Estimates from a network trained on simulations for materials that may not exist (not calculations)

With ML-r2SCAN, we obtain for amorphous Se₆₀Si₁₂Ta₂₈ (remark: a learned potential made the glass) a static k value of 13. Calculations on Sr4Pd2Zn [Cm] with ML-r2SCAN yield a K_0 of 27 GPa.